| formula | symmetry | theory | estimated bandgap [eV] |
|---|---|---|---|
| F2La6O2V5 | P-62m, hexagonal | ML-r²SCAN+D4 | 0.00 |
| Zr3TiW4O20 | Pm-3n | ML-r²SCAN | 3.55 |